amorphous As40Ge31Te29 / ML-r²SCAN+rVV10 (remark: a learned potential made the glass) / density 5.20 g/cm³
monoclinic Ca1 Ge2 Mg2 Se9 Tb2 in P2<sub>1</sub>/c, no. 14 / ML-r2SCAN / hole mass 1.48 m_e
orthorhombic Mg1 N2 Zn2 in Ibca, no. 73 / ML-r2SCAN / mean linear thermal expansion at 300 K 10.5 ppm/K
Bi3Ba on amorphous Al2O3 / ML-r2SCAN (remark: a learned potential made the glass; this method failed a lab check) / effective work function 3.51 eV
AgBiSCl2 in Cmcm, Te on Bi's site, in the growth that favours it most / ML-r²SCAN with HSE06 band edges (remark: further charges may be stable) / formation energy with Fermi level in mid gap 0.65 eV
AgNbO<sub>3</sub>/LaGa<sub>x</sub>Sc<sub>1−x</sub>O<sub>3</sub> (x = 0.5) on SrTiO<sub>3</sub>(001) / an ML model of a dielectric-dependent hybrid+SOC (remark: this method failed a lab check) / electron barrier from the first layer into the second 3.51 eV
Na2MgMn2Mo2O12 in Cm / ML-r²SCAN+U (remark: without LO-TO splitting) / highest zone-center phonon frequency 910 cm-1
AsSe4 in C2/c, neutral As vacancy, As-rich / ML-r²SCAN+rVV10 / formation energy 1.30 eV
2L-CuF(OH) / ML-r²SCAN+rVV10 (remark: this method failed a lab check) / work of separation 0.862 J/m²
Pm-3m TiIr3(110) on Pm-3m ThRh3(111), fit 2 / ML-r²SCAN+rVV10 (remark: this method failed a lab check) / work of separation 4.95 J/m²
rhombohedral O5 Rb1 Sc3 in R32, no. 155, Pr at the Sc position (Pr<sub>Sc</sub>) / an ML model of the study of a defect (r²SCAN, against HSE06's band edges, with one trapped carrier's self-interaction removed) (remark: further charges may be stable) / defect's formation energy in mid-gap, under the growth that favours it 0.95 eV
triclinic Be2 Cs1 F11 Ga1 Y1 in P-1, no. 2 / ML-r2SCAN / bulk modulus 33.1 GPa
LiBi2RuO6 in P21/c, interstitial Bi / ML-HSE06 (remark: further charges may be stable) / transition level above valence band (+1/0) 1.39 eV
IrOs on amorphous HfO2 with 4.5 O/nm² between them / ML-r2SCAN (remark: a learned potential made the glass) / unrelaxed work of separation 2.16 J/m²
Te3Pb2Se2 in R-3m, (0001) surface / ML-r2SCAN / work function 5.21 eV
GeGa2Sr(BO3)4 in P4/nmm / ML-r2SCAN (remark: without LO-TO splitting) / highest zone-center phonon frequency 1381 cm-1
orthorhombic Cs2 S1 Te2 in Pnma, no. 62 / ML-r2SCAN / electronic permittivity 5.51
rhombohedral Au1 Pd3 Rh4 in R-3m, no. 166 / ML-r2SCAN / estimated band gap 0.00 eV
tetragonal Ac1 Na1 Nb2 O7 in P4/mmm, no. 123 / ML-r2SCAN / mean lattice thermal conductivity with one isotope of each element at 300 K by the Boltzmann equation in r2SCAN 2.61 W/(m K)
Si0.34375Ge0.65625/Ge0.96875Sn0.03125 on GaAs(110) / ML-HSE06+SOC (remark: this method failed a lab check) / hole barrier from the first layer into the second -0.30 eV
amorphous Al37Hf32Zr31 oxynitride with 12% N / ML-r²SCAN with HSE06's shift (remark: a learned potential made the glass; this method failed a lab check) / estimated Tauc gap 4.26 eV
trigonal Ca4 Cs4 H16 K1 Rb3 in P3m1, no. 156 / ML-r2SCAN / hole mass 2.57 m_e
amorphous Se52Lu48 oxide / ML-r²SCAN+rVV10 (remark: a learned potential made the glass) / formation energy -2.27 eV/atom
2L-CrO<sub>2</sub>Cl<sub>2</sub> / ML-r²SCAN+rVV10 (remark: this method failed a lab check) / work of separation 0.186 J/m²